Q: What does ML-r²SCAN+rVV10 with HSE06 band edges give for Pa-3 RuSe2(100) on I-42m Ag2ZnSnS4(001)?
A: The VBO (RuSe$_2$ − Ag$_2$ZnSnS$_4$) is -0.18 eV.

Q: What does ML-r²SCAN+rVV10 with HSE06 band edges give for P63/mmc GaS(0001) on Pnma NdBO3(101) (remark: 4f levels left out)?
A: The VBO (GaS − NdBO$_3$) is 0.39 eV.

Q: What does ML-r²SCAN+rVV10 with HSE06 band edges give for R-3 NaBiO3(0001) on Pnma Mg2SiO4(100)?
A: The VBO (NaBiO$_3$ − Mg$_2$SiO$_4$) is -0.97 eV.

Q: What does ML-r²SCAN+rVV10 with HSE06 band edges give for tetragonal Cu$_2$CdSnS$_4$(001) covered by cubic Li$_2$Te(111)?
A: The VBO (Li$_2$Te − Cu$_2$CdSnS$_4$) is 0.11 eV.

Task: estimate the ML-r²SCAN+rVV10 with HSE06 band edges result for I4/mmm BaO2(001) on P-3m1 Hf2N2S(0001).
Answer: VBO (BaO$_2$ − Hf$_2$N$_2$S) -1.14 eV

Task: estimate the ML-r²SCAN+rVV10 with HSE06 band edges result for half-Heusler LiAlSi(100) covered by cubic MgS(100).
Answer: VBO (MgS − LiAlSi) -2.83 eV

Task: estimate the ML-r²SCAN+rVV10 with HSE06 band edges result for rhombohedral KHoS$_2$(0001) covered by InSe(0001) [P-6m2] (remark: 4f levels left out).
Answer: VBO (InSe − KHoS$_2$) -1.18 eV

Q: What does ML-r²SCAN+rVV10 with HSE06 band edges give for cubic InAs(110) covered by cubic pyrochlore Ca$_2$Ta$_2$O$_7$(110)?
A: The VBO (Ca$_2$Ta$_2$O$_7$ − InAs) is -1.72 eV.

Q: What does ML-r²SCAN+rVV10 with HSE06 band edges give for P-3m1 CaMg2As2(0001) on Cmcm InI(010), fit 2?
A: The VBO (CaMg$_2$As$_2$ − InI) is 0.45 eV.

Task: estimate the ML-r²SCAN+rVV10 with HSE06 band edges result for TiO$_2$(110) [P4$_2$/mnm] covered by monoclinic SrNb$_2$O$_6$(010).
Answer: VBO (SrNb$_2$O$_6$ − TiO$_2$) -0.64 eV

Q: What does ML-r²SCAN+rVV10 with HSE06 band edges give for trigonal CaMg$_2$N$_2$(0001) covered by monoclinic ZrSe$_3$(001)?
A: The VBO (ZrSe$_3$ − CaMg$_2$N$_2$) is -0.32 eV.

Q: What does ML-r²SCAN+rVV10 with HSE06 band edges give for P63mc MgTe(11-20) on Pcca BiGaO3(001)?
A: The VBO (MgTe − BiGaO$_3$) is 1.40 eV.

Task: estimate the ML-r²SCAN+rVV10 with HSE06 band edges result for cubic Ge(111) covered by orthorhombic ZnSiN$_2$(010), fit 3.
Answer: VBO (ZnSiN$_2$ − Ge) -2.65 eV

Q: What does ML-r²SCAN+rVV10 with HSE06 band edges give for tetragonal CsAgO(101) covered by cubic SrS(100), fit 3?
A: The VBO (SrS − CsAgO) is 0.42 eV.

Task: estimate the ML-r²SCAN+rVV10 with HSE06 band edges result for B1 MgO(100) covered by cubic Sc$_4$C$_3$(100).
Answer: VBO (Sc$_4$C$_3$ − MgO) 4.33 eV

Task: estimate the ML-r²SCAN+rVV10 with HSE06 band edges result for cubic CsH(100) covered by hexagonal LaSeF(0001), fit 4.
Answer: VBO (LaSeF − CsH) 0.13 eV

Task: estimate the ML-r²SCAN+rVV10 with HSE06 band edges result for orthorhombic YFeO$_3$(100) covered by monoclinic ZnV$_2$O$_6$(10-1).
Answer: VBO (ZnV$_2$O$_6$ − YFeO$_3$) -0.72 eV

Task: estimate the ML-r²SCAN+rVV10 with HSE06 band edges result for trigonal BaMg$_2$Sb$_2$(0001) covered by tetragonal SmSF(001) (remark: 4f levels left out).
Answer: VBO (SmSF − BaMg$_2$Sb$_2$) -2.29 eV

Q: What does ML-r²SCAN+rVV10 with HSE06 band edges give for monoclinic Li$_3$TaO$_4$(001) covered by trirutile-type Bi$_2$MgO$_6$(100)?
A: The VBO (Bi$_2$MgO$_6$ − Li$_3$TaO$_4$) is -0.26 eV.

Task: estimate the ML-r²SCAN+rVV10 with HSE06 band edges result for orthorhombic Bi$_2$SiO$_5$(100) covered by orthorhombic La$_3$TaO$_7$(110).
Answer: VBO (La$_3$TaO$_7$ − Bi$_2$SiO$_5$) 0.78 eV

Task: estimate the ML-r²SCAN+rVV10 with HSE06 band edges result for R-3m GaGeTe(0001) on F-43m InP(100), fit 2.
Answer: VBO (GaGeTe − InP) -0.04 eV

Task: estimate the ML-r²SCAN+rVV10 with HSE06 band edges result for tetragonal PrOBr(001) covered by monoclinic Ga$_4$GeO$_8$(20-1) (remark: 4f levels left out).
Answer: VBO (Ga$_4$GeO$_8$ − PrOBr) -2.32 eV

Task: estimate the ML-r²SCAN+rVV10 with HSE06 band edges result for cubic Cu$_3$NbS$_4$(110) covered by cubic CsAu(110).
Answer: VBO (CsAu − Cu$_3$NbS$_4$) 0.99 eV

Q: What does ML-r²SCAN+rVV10 with HSE06 band edges give for tetragonal Pb$_2$ZrTiO$_6$(110) [perovskite (100)] covered by tetragonal MnO$_2$(110)?
A: The VBO (MnO$_2$ − Pb$_2$ZrTiO$_6$) is -0.80 eV.

Q: What does ML-r²SCAN+rVV10 with HSE06 band edges give for P2/c ScTaO4(110) on C2/c ZnSiO3(100)?
A: The VBO (ScTaO$_4$ − ZnSiO$_3$) is 0.09 eV.

Q: What does ML-r²SCAN+rVV10 with HSE06 band edges give for tetragonal TeO$_2$(110) covered by ε-GaSe(0001)?
A: The VBO (GaSe − TeO$_2$) is 0.78 eV.

Q: What does ML-r²SCAN+rVV10 with HSE06 band edges give for cubic Rb$_2$TeCl$_6$(111) covered by cubic Li$_2$S(111)?
A: The VBO (Li$_2$S − Rb$_2$TeCl$_6$) is 1.47 eV.

Task: estimate the ML-r²SCAN+rVV10 with HSE06 band edges result for cubic Mg$_2$Ge(110) covered by tetragonal AgInS$_2$(110).
Answer: VBO (AgInS$_2$ − Mg$_2$Ge) -1.37 eV

Task: estimate the ML-r²SCAN+rVV10 with HSE06 band edges result for rhombohedral Bi$_2$Te$_2$S(0001) covered by anosovite-type Ta$_3$N$_5$(001).
Answer: VBO (Ta$_3$N$_5$ − Bi$_2$Te$_2$S) 0.30 eV

Q: What does ML-r²SCAN+rVV10 with HSE06 band edges give for cubic SiC$_2$N$_4$(110) covered by zircon-type TaBO$_4$(100)?
A: The VBO (TaBO$_4$ − SiC$_2$N$_4$) is -1.30 eV.

Q: What does ML-r²SCAN+rVV10 with HSE06 band edges give for trigonal Se(10-10) covered by orthorhombic SiSe$_2$(110)?
A: The VBO (SiSe$_2$ − Se) is -0.88 eV.

Task: estimate the ML-r²SCAN+rVV10 with HSE06 band edges result for cubic GaAs(100) covered by monoclinic Y$_2$SiO$_5$(10-1), fit 4.
Answer: VBO (Y$_2$SiO$_5$ − GaAs) -3.99 eV